# ML estimates for known or invented materials

Q: What does ML-DFT (r2SCAN) give for TiLa$_{2}$O$_{5}$ (221) in No. 36?
A: The ionization potential is 5.8 eV.

Task: estimate the ML-DFT (r2SCAN) result for PbIn$_{6}$CeNa$_{6}$O$_{16}$ (210) in No. 216.
Answer: ionization potential 4.8 eV

Q: What does ML-r²SCAN+rVV10 give for NbTlK$_{3}$O$_{3}$F$_{3}$ (100) in No. 39?
A: The ionization potential is 4.1 eV.

Q: What does ML-DFT (r2SCAN) give for WSn$_{2}$O$_{5}$ (001) in No. 14?
A: The ionization potential is 6.3 eV.

Q: What does ML-DFT (r2SCAN) give for Ga$_{16}$La$_{3}$As$_{3}$O$_{36}$ (10$\bar{1}$4) in No. 167?
A: The ionization potential is 6.3 eV.

Task: estimate the ML-DFT (r2SCAN) result for BaSrS$_{2}$ (10$\bar{1}$4) in No. 166.
Answer: ionization potential 4.6 eV

Task: estimate the ML-DFT (r2SCAN) result for Be$_{4}$GeN$_{4}$ (100) in No. 51.
Answer: ionization potential 5.3 eV

Task: estimate the ML-DFT (r2SCAN) result for the (122) surface of In8W(PF6)7F6 in P-1.
Answer: ionization potential 5.7 eV

Q: What does ML-r²SCAN+rVV10 give for SnHgLi$_{2}$Te$_{4}$ (001) in No. 121?
A: The ionization potential is 5.0 eV.

Q: What does ML-DFT (r2SCAN) give for WBi$_{2}$O$_{7}$ (010) in No. 3?
A: The ionization potential is 6.8 eV.

Task: estimate the ML-DFT (r2SCAN) result for TaBiS$_{5}$ (33$\bar{1}$) in No. 9.
Answer: ionization potential 5.5 eV

Q: What does ML-r²SCAN+rVV10 give for Sc$_{3}$AgNa$_{2}$Se$_{6}$ (21$\bar{3}$0) in No. 162?
A: The ionization potential is 5.3 eV.

Q: What does ML-DFT (r2SCAN) give for the (001) surface of CsGaCl$_{4}$ (cesium tetrachlorogallate) in No. 62?
A: The ionization potential is 8.0 eV.

Task: estimate the ML-r²SCAN+rVV10 result for the (211) surface of Ag2CdGeS4 in F-43m.
Answer: ionization potential 5.7 eV

Q: What does ML-DFT (r2SCAN) give for InMgPSe (11$\bar{2}$0) in No. 160?
A: The ionization potential is 5.7 eV.

Q: What does ML-DFT (r2SCAN) give for the (3-2-12) facet of Ca6MgZrB6O18 in R-3, no. 148?
A: The ionization potential is 5.8 eV.

Q: What does ML-DFT (r2SCAN) give for InBe$_{2}$SbS$_{2}$ (010) in No. 44?
A: The ionization potential is 5.0 eV.

Q: What does ML-DFT (r2SCAN) give for the (0001) surface of ZrNF (zirconium nitride fluoride) in No. 166?
A: The ionization potential is 6.0 eV.

Q: What does ML-DFT (r2SCAN) give for HoGa$_{2}$O$_{6}$As (100) in No. 15 (remark: 4f levels left out)?
A: The ionization potential is 6.6 eV.

Q: What does ML-r²SCAN+rVV10 give for the (110) surface of Sr4Bi2Se in I-42d?
A: The ionization potential is 3.4 eV.

Q: What does ML-DFT (r2SCAN) give for the (-112) surface of MgS2O7 in P1?
A: The ionization potential is 8.7 eV.

Q: What does ML-DFT (r2SCAN) give for CdSrH$_{4}$ (210) in No. 62?
A: The ionization potential is 5.7 eV.

Task: estimate the ML-r²SCAN+rVV10 result for Pb$_{2}$PoS (11$\bar{2}$0) in No. 166.
Answer: ionization potential 4.6 eV

Q: What does ML-r²SCAN+rVV10 give for PuGe$_{3}$O$_{8}$ (14$\bar{5}$0) in No. 148?
A: The ionization potential is 6.9 eV.